Ca2N3Nb (P-6m2) / ML-r²SCAN, quasi-harmonic to first order / r2SCAN-calculated average linear thermal expansivity at T = 300 K 10.3 ×10⁻⁶ K⁻¹
Na2Ca3Cl8 (R-3m) / ML-r²SCAN+rVV10, quasi-harmonic to first order / r2SCAN-calculated average linear thermal expansivity at T = 300 K 26.0 ×10⁻⁶ K⁻¹
ZnAs2O4 (Fd-3m) / ML-r²SCAN+U / α_V/3 at 300 K 9.4 ×10⁻⁶ K⁻¹
N3ScY2 (Immm) / ML-r²SCAN, quasi-harmonic to first order / r2SCAN-calculated average linear thermal expansivity at T = 300 K 9.3 ×10⁻⁶ K⁻¹
Ga8IrPtRhV (R-3m) / ML-r2SCAN / α_V/3 at 300 K 10.8 ×10⁻⁶ K⁻¹
Pb2ClI7 (P-1) / ML-r²SCAN+rVV10, quasi-harmonic to first order / r2SCAN-calculated average linear thermal expansivity at T = 300 K 30.5 ×10⁻⁶ K⁻¹
Co2Mg5 (P63/mmc) / ML-r2SCAN / α_V/3 at 300 K 16.3 ×10⁻⁶ K⁻¹
BeIn2SnSb4 (I-42m) / ML-r²SCAN+rVV10, quasi-harmonic to first order / r2SCAN-calculated average linear thermal expansivity at T = 300 K 5.9 ×10⁻⁶ K⁻¹
dititanium oxide (I41/amd) / ML-r²SCAN, quasi-harmonic to first order / r2SCAN-calculated average linear thermal expansivity at T = 300 K 6.8 ×10⁻⁶ K⁻¹
Li20B4P6Ir5 (I4/mmm) / ML-r²SCAN, quasi-harmonic to first order / r2SCAN-calculated average linear thermal expansivity at T = 300 K 20.0 ×10⁻⁶ K⁻¹
cadmium cobaltite (Fd-3m) / ML-r²SCAN, quasi-harmonic to first order / r2SCAN-calculated average linear thermal expansivity at T = 300 K 5.3 ×10⁻⁶ K⁻¹
C2GaGeNb4 (P42/mmc) / ML-r²SCAN, quasi-harmonic to first order / r2SCAN-calculated average linear thermal expansivity at T = 300 K 6.9 ×10⁻⁶ K⁻¹